Q: What does ML-DFT-r2SCAN give for Fe–Co–B glass (54 at.% Fe, 37 at.% Co and 9 at.% B) (remark: a learned potential made the glass)?
A: The density (d) is 7.94 g cm⁻³.

Task: estimate the ML-r²SCAN+rVV10 result for amorphous Ag–Ge–Sb–Se (7 at.% Ag, 6 at.% Ge, 54 at.% Sb and 33 at.% Se) (remark: a learned potential made the glass).
Answer: density (d) 5.88 g cm⁻³